K7Co2CuCl13 (potassium cobalt copper chloride) (P-3) by ML-HSE06 → high-frequency dielectric constant ε_∞ 2.72
La4Ti3Sn3Bi4O24 (P1), (111) surface plane by ML-r2SCAN+U → IP 5.96 eV
RbKSiO3 (Ama2) by ML-HSE06 → predicted energy gap 5.59 eV
Fe(110) coating on MgWO4(−111) by ML-r2SCAN+rVV10 with HSE06 band edges → electron Schottky barrier 0.85 eV
amorphous SiO2/HfO2 with a mixed-oxide dipole layer (75% Be, 25% Sr) by ML-r²SCAN (remark: a learned potential made the glass; this method failed a lab check; the HfO2 is largely crystalline) → ΔV_th -0.315 V
SiGa3As2S2 (P-4m2), N on S's site, in the growth that favours it most by ML-r2SCAN with HSE06 band edges (remark: further charges may be stable) → formation energy for E_F in the middle of the band gap 2.35 eV
C2H2BrN3 (Pbca), neutral Vac_H, H-rich by ML-r²SCAN → formation energy 2.06 eV
Cr6Mo5Ru6 (P63/mmc) by ML-r²SCAN → shear elastic modulus 108 GPa